Machine-learning estimates for possibly hypothetical materials (not first-principles results).

We ran ML-r2SCAN with HSE06's shift on amorphous germanium-arsenic-selenium (37 at.% Ge, 41 at.% As and 22 at.% Se) (remark: a learned potential made the glass; this method failed a lab check) and found that its estimated Tauc gap is 0.64 eV.